crystal; symmetry; case; method; remark; result
In2AsP(001) with a ScCu overlayer; -; -; ML-r²SCAN; -; γ_int -1.19 J/m²
face-centered cubic Au; -; dilute Te dopant; ML-r²SCAN; -; E_sol relative to the pure solute element 0.92 eV
amorphous PbO-TiO2-Ta2O5 (molar ratio 50.8:45.6:3.6); -; -; ML-r2SCAN+rVV10; a learned potential made the glass; Young modulus 51.8 GPa
Na8Ag8Bi7GaCl40; P-1, #2; (130) slab; ML-r²SCAN; -; surface energy 0.16 J/m²